Surrogate-model predictions

formula & symmetry & case & functional & remark & result \\
\hline
HfO2 (hafnium(IV) oxide) & #29 & molybdenum-indium pair (Mo_Hf–In_Hf) & surrogate hybrid DFT (HSE06) & shallow levels aren't counted & transition level above valence band (-1/-2) 4.69 eV \\
α-quartz SiO2 & P3221 & interstitial Li next to interstitial Li & ML-hybrid DFT (HSE06) & shallow levels aren't counted & transition level above valence band (+2/0) 4.97 eV \\
theta-aluminum(III) oxide & #12 & silicon-carbon pair (Si_Al–C_O) & ML-estimated hybrid DFT (HSE06) & shallow levels aren't counted & transition level above valence band (0/-1) 4.51 eV \\
w-aluminium nitride & - & vanadium interstitial defect complexed with an antimony dopant on an aluminum site & ML-hybrid DFT (HSE06) & shallow levels aren't counted & transition level above valence band (-1/-2) 5.53 eV \\
elemental silicon-I & - & nitrogen-silver pair (N_i–Ag_Si) & estimated hybrid DFT (HSE06) & shallow levels aren't counted & transition level above valence band (+1/0) 0.21 eV \\
wurtzite GaN & P63mc & Si on Ga's site next to interstitial Cl & estimated hybrid DFT (HSE06) & shallow levels aren't counted & transition level above valence band (+2/+1) 1.83 eV \\